Approximate values from a learned model for real and hypothetical materials (not calculations):

## Ba2NiN2 (I4/mmm), at 300 K
ML-DFT (r2SCAN) results
k_L (no isotope scattering): 4 W/(m·K)

## Ag3Sc3TiSe8 (R-3m)
ML-hybrid DFT (HSE06) results
predicted band-gap energy: 1.2 eV

## VPd2 contact on 6H-SiC (0001)
ML-DFT (r2SCAN) results
interfacial energy per unit area (γ_int): 1.1 J/m^2

## (0 0 1)-oriented LaGeSb surface (Cmmm)
ML-r2SCAN+rVV10 results
surface formation energy: 0.9 J/m^2

## InSe (0001) [P63/mmc] covered by Pt2Te3 (0001)
ML-r2SCAN+rVV10 results
remark: this method failed a lab check
work of separation: 0.3 J/m^2

## (11-22)-oriented Y3Fe4Mo6Pb4 surface (P-31m)
an ML model of the study of adsorption in HSE06+D4 (starting from r2SCAN's structures) results
HSE06+D4 adsorption energy of hydrogen: -1.1 eV

## HfPN3 (P-1)
ML-DFT (r2SCAN) results
hole effective mass m_h*: 1.2 mₑ

## In0.9375Al0.0625As/In0.375Al0.625As0.125Sb0.875 on ZnTe(001)
ML-HSE06 + spin-orbit coupling results
remark: this method failed a lab check
conduction band offset ΔE_c (positive if lower in In0.9375Al0.0625As): 1.3 eV

## a-Hf–W–Ge–Ti–O (21.3 at.% Hf, 6 at.% W, 2.5 at.% Ge, 1.6 at.% Ti and 68.7 at.% O)
ML-DFT (r2SCAN) results
remark: a learned potential made the glass
dielectric constant κ (static): 16

## Mg2SnGeN4 (Pmn21), Li-for-Mg substitution (Li_Mg)
ML-r2SCAN with HSE06 band edges results
remark: further charges may be stable
ε(0/-) − E_v: 1.0 eV

## Sc11Al20RuO48 (F222)
ML-hybrid DFT (HSE06) results
predicted band-gap energy: 2.7 eV

## Ta3Co16 (P63/m), vacancy-mediated Ta self-diffusion, path: the easiest
ML-r2SCAN on a learned potential's paths results
migration energy ΔE_m: 1.8 eV